Surrogate-model predictions

Crystal; Method; Remark; Work of separation [J/m²]
Ga(111) (Cmce)/CsN3(110) (I4/mcm) interface; ML-predicted r2SCAN+rVV10; this method failed a lab check: work of separation; 0.24
Hf2Si(001) (I4/mcm)/SrMg(100) (Pm-3m) interface; ML-predicted r2SCAN+rVV10; -; 2.33
Pm-3m MgAu(111) on P6322 Ni3N(0001); ML-predicted r2SCAN+rVV10; -; 3
Ta3Al2C(100) (P4_132)/IrO2(110) (P4_2/mnm) interface; ML-predicted r2SCAN+rVV10; -; 4.48
Ga2AsP(100) (P-4m2) [zincblende (110)]/CuBSe2(101) (I-42d) interface; ML-predicted r2SCAN+rVV10; -; 1.12
CuRhO2(10-14) (R-3m)/Bi2O2Se(112) (I4/mmm) interface; ML-predicted r2SCAN+rVV10; -; 1.04
YSi2(103) (I4_1/amd)/Sr3Ti2O7(001) (I4/mmm) interface; ML-predicted r2SCAN+rVV10; this method failed a lab check: work of separation; 0.89
FeAs2(010) (Pnnm)/TiO2(112) (I4_1/amd) interface; ML-predicted r2SCAN+rVV10; -; 1.24
Ir(001)–CrB-structured YSi(111) interface; ML-predicted r2SCAN+rVV10; this method has passed no lab check, and failed one on pairs that react; 4.49
K(110) (Im-3m)/V5Si3(110) (I4/mcm) interface; ML-predicted r2SCAN+rVV10; -; 1.15
Rh(110) (Fm-3m)/PbSe(110) (Fm-3m) interface; ML-predicted r2SCAN+rVV10; this method failed a lab check: work of separation; 2.03
Pm-3m LaCd(100) on R-3m RbSmS2(11-20); ML-predicted r2SCAN+rVV10; this method failed a lab check: work of separation; 1.41
Li2AgSb(100) (F-43m)/SnTe(100) (Fm-3m) interface; ML-predicted r2SCAN+rVV10; -; 1.01
Cu2GeTe3(010) (Imm2)/Pt(111) (Fm-3m) interface; ML-predicted r2SCAN+rVV10; -; 1.95
Ni2Ge(100) (Pnma)/ZrTe5(010) (Cmcm) interface; ML-predicted r2SCAN+rVV10; -; 0.94
CuAu(101)–rutile-structured RuO2(100) interface; ML-predicted r2SCAN+rVV10; this method has passed no lab check, and failed one on pairs that react; 1.44